formula	symmetry	case	functional	remark	result
Ti₂MoHf	P4̄3n	-	ML-DFT (r2SCAN)	-	enthalpy of formation 0.04 eV atom⁻¹
LaCo2GeSi	I4mm	-	ML-DFT (r2SCAN)	-	predicted band gap 0.00 eV
Ga4SbAsP2	Pmn21	-	ML-HSE06 with spin-orbit coupling where it matters, averaged at 300 K, over all directions	-	avg. mh* at the HSE06 level 0.34 m0
Y₂CuHfO₆	Pbcn	-	ML-hybrid DFT (HSE06)	-	ε∞ 4.15
a-Al₀.₅₁La₀.₃₈Si₀.₁₁O₁.₅₆	-	-	ML-DFT (r2SCAN)	a learned potential made the glass	predicted band gap including tail states 4.22 eV
KHf2S4	P21/m	-	ML-DFT (r2SCAN)	-	G 22.8 GPa
Ni₃B	Pnma	(110) slab	ML-DFT (r2SCAN)	-	Ead of O using r²SCAN -0.62 eV
Tb₂Pt₂Sc	C2/c	-	ML-DFT (r2SCAN)	4f levels left out	predicted band gap 0.00 eV
Ni₀.₆₃Hf₀.₁₉Ge₀.₁₈ metallic glass	-	-	ML-DFT (r2SCAN)	a learned potential made the glass	formation energy -0.37 eV atom⁻¹
amorphous silicon lanthanum tantalum oxynitride (Si₀.₆₅La₀.₁₉Ta₀.₁₆O₁.₀₃₄N₀.₆₃₄)	-	-	ML-hybrid DFT (HSE06)	a learned potential made the glass	predicted band gap including tail states 3.75 eV
β-Ga₁.₇₅In₀.₂₅O₃/β-Ga₁.₂₅Al₀.₇₅O₃ interface (substrate: β-In₀.₅Ga₁.₅O₃(010))	-	-	an ML model of a dielectric-dependent hybrid+SOC	this method failed a lab check	conduction band offset (β-Al₀.₇₅Ga₁.₂₅O₃ relative to β-In₀.₂₅Ga₁.₇₅O₃) 0.84 eV
SrP₂O₆	P2₁/c	(011) slab, from the bulk band edges	ML-hybrid DFT (HSE06)	-	E_vac − E_VBM 9.15 eV
Co2Fe3CrO8	R-3m	-	ML-HSE06, on the structure from r2SCAN+U	-	ε∞ 5.26
InAlP2	P-4m2	P vacancy	ML-DD-RSH-CAM	further charges may be stable	E(+1/0) - E_VBM 1.67 eV
a-W₀.₅Mg₀.₃Al₀.₂O₂.₁	-	-	ML-r2SCAN+rVV10	a learned potential made the glass	Young's modulus (Y) 61 GPa
C₈H₇BrO	Cc	one carbon and one bromine atom with their lattice sites swapped, charge: 0	ML-r2SCAN+rVV10	-	total energy change on exchanging the positions of two nearby atoms 3.17 eV
Ag₄(SO₄)Se	P2₁3	-	ML-hybrid DFT (HSE06)	-	ε∞ 5.08
monolayer arsenene supported on Sc(0001)	-	-	ML-r2SCAN+rVV10 with HSE06 band edges	this method failed a lab check	Schottky barrier Φn 1.18 eV
LuGa₇O₁₂	Imm2	(130) slab, from the bulk band edges	ML-hybrid DFT (HSE06)	-	E_vac − E_VBM 8.26 eV
ThRh₃Sb₂	P6₃/mmc	-	an ML model of the bands' velocities (r2SCAN, with PBEsol's spin-orbit correction)	-	ħω_p (r²SCAN) 3.37 eV
RbH2PO4·H2O	P21/c	neutral O vacancy, O-rich	ML-DFT (r2SCAN)	-	ΔEf 3.60 eV
P2₁2₁2 Pd₇Se₄(100) on a Pbca ZnAs(010) substrate	-	-	ML-r2SCAN+rVV10 with HSE06 band edges	this method failed a lab check	Schottky barrier Φn 0.86 eV
Rb3Lu(PO4)2	I-43d	Lu vacancy	ML-hybrid DFT (HSE06)	further charges may be stable	E(+1/0) - E_VBM 0.74 eV
C₁₇H₁₆O₂S	P1̄	(1̄11) slab, from the bulk band edges	ML-DFT (r2SCAN)	-	E_vac − E_VBM 5.41 eV